Surrogate-model predictions

## HfZrO4 (Pc), complex of an interstitial Be atom and a single Na interstitial at nearest-neighbour separation, an ordered alloy
ML-estimated HSE06 results
remark: shallow levels aren't counted
(-1/-2) level measured from the valence band maximum: 5.41 eV

## rutile SnO2 (P42/mnm), Hf on the Sn sublattice as a nearest neighbour of the Mn interstitial
ML-HSE06 results
energy gain upon Hf_Sn(0) + Mn_i(+1) → Hf_Sn–Mn_i(+1): 0.31 eV

## hexagonal GaN, As_Ga-Ga_i complex
ML-estimated HSE06 results
neutral binding energy: 1.84 eV

## Al2O3 (C2/m), +2 state of C(i), θ-phase
ML-r2SCAN results
migration enthalpy: 1.28 eV

## wurtzite AlN, arsenic in place of one nitrogen atom paired with zinc in place of one aluminum atom
ML-estimated HSE06 results
reaction energy gain for As_N(+1) + Zn_Al(0) → As_N–Zn_Al(+1): 1.8 eV

## monoclinic HfO2 (P21/c), complex of P on the Hf sublattice and an extra C atom between lattice sites at nearest-neighbour separation
ML-predicted HSE06 results
binding energy (positive if they attract) (P_Hf(-1) + C_i(-2) → P_Hf–C_i(-3)): 1.87 eV

## zinc-blende ZnSe, Ba(i) in the +2 charge state
estimated HSE06 results
migration barrier: 1.17 eV

## 4H-SiC, H interstitial beside a Cr interstitial
ML-HSE06 results
binding energy (attraction positive) for Cr_i(+1) + H_i(-1) → Cr_i–H_i(0): 1.54 eV